tetragonal La3 N5 Se2 Ta2 [I4/mmm, tetragonal]
functional: ML-DFT-r2SCAN
hole mass parallel to the c-axis: 4.4 mₑ

rhombohedral Cd1 Cl12 Cs1 Ti2 Zr2 [R3, rhombohedral]
functional: ML-r2SCAN+U+rVV10
hole mass parallel to the c-axis: 16.2 mₑ

trigonal In1 Mo1 Nb1 O7 [P$\bar{3}$, trigonal]
functional: ML-DFT-r2SCAN
hole mass parallel to the c-axis: 6.6 mₑ

Hg2Pb3(TiO3)3F2 [P63/mmc]
functional: ML-r2SCAN+rVV10
hole mass parallel to the c-axis: 2.35 mₑ

orthorhombic ordered MgSe$_{0.75}$S$_{0.25}$ [Pmn2$_1$, orthorhombic]
functional: ML-r2SCAN+rVV10
hole mass parallel to the c-axis: 2.21 mₑ

LiBa2ZnFeN3 [Cc]
functional: ML-DFT-r2SCAN
hole mass parallel to the c-axis: 3.6 mₑ

LiSmSe2 [R-3c]
functional: ML-r2SCAN+rVV10
hole mass parallel to the c-axis: 0.290 mₑ

orthorhombic Ga8 O14 Si1 [Pmc2$_1$, orthorhombic]
functional: ML-DFT-r2SCAN
hole mass parallel to the c-axis: 18.4 mₑ

orthorhombic Br7 Nb3 [Cmce, orthorhombic]
functional: ML-DFT-r2SCAN
hole mass parallel to the c-axis: 7.2 mₑ

trigonal Co1 H6 Li1 Zn1 [P$\bar{3}$, trigonal]
functional: ML-DFT-r2SCAN
hole mass parallel to the c-axis: 3.1 mₑ

jokokuite (MnSO$_4$·5H$_2$O)
functional: ML-r2SCAN+U
hole mass parallel to the c-axis: 9.6 mₑ

rhombohedral zinc carbonate (ZnCO$_3$) [R3c, rhombohedral]
functional: ML-DFT-r2SCAN
hole mass parallel to the c-axis: 4.2 mₑ